Estimated by a model fitted to DFT

zinc-blende SiGe (F-43m), interstitial Na next to interstitial O, an ordered alloy | ML-HSE | binding energy (Na_{i}^{1+} + O_{i}^{0} -> (Na_{i}-O_{i})^{1+}, energy cost of separating the pair) 0.33 eV
A-lanthanum oxide, (K_{i} + Mn_{i}) complex | ML-HSE (remark: shallow levels aren't counted) | double donor level (2+/1+) above Ev 3.38 eV
cubic boron arsenide, (Ca_{B} + Hf_{B}) complex | ML-predicted HSE (remark: shallow levels aren't counted) | donor level (1+/0) above Ev 0.31 eV
rutile tin dioxide, (Cd_{Sn} + Ni_{Sn}) complex | ML-predicted HSE | binding energy (Cd_{Sn}^{2-} + Ni_{Sn}^{1-} -> (Cd_{Sn}-Ni_{Sn})^{3-}, energy cost of separating the pair) -0.42 eV
wurtzite gallium nitride, (Mn_{i} + Ni_{i}) complex | ML-estimated HSE | binding energy (Fermi level at the valence band maximum, energy cost of separating the pair) -1.99 eV
m-zirconia, (Ba_{Zr} + K_{i}) complex | estimated HSE | binding energy (Fermi level in the middle of the gap, energy cost of separating the pair) 0.71 eV
alpha-alumina (R-3c), (C_{O} + O_{i}) complex | estimated HSE (remark: shallow levels aren't counted) | transition level (4+/3+) above Ev 1.75 eV
c-silicon, (Ag_{Si} + Na_{i}) complex | estimated HSE | binding energy (Ag_{Si}^{2-} + Na_{i}^{1+} + e⁻ -> (Ag_{Si}-Na_{i})^{2-}, energy cost of separating the pair) 1.14 eV
HfSiO4 (I41/amd), C on Hf's site next to Cd on Si's site | surrogate HSE (remark: shallow levels aren't counted) | double acceptor level (1-/2-) below Ec 5.17 eV
zinc-blende AlAs (F-43m), Si on Al's site next to interstitial K | ML-estimated HSE (remark: shallow levels aren't counted) | transition level (2+/0) above Ev 1.88 eV
bixbyite indium oxide (Ia-3), (Be_{In} + Ti_{In}) complex | ML-estimated HSE | binding energy (neutral pair from neutral constituents, energy cost of separating the pair) 1.94 eV
α-quartz silica (P3221), (C_{Si} + Nb_{Si}) complex | estimated HSE | binding energy (Fermi level in the middle of the gap, energy cost of separating the pair) 0.64 eV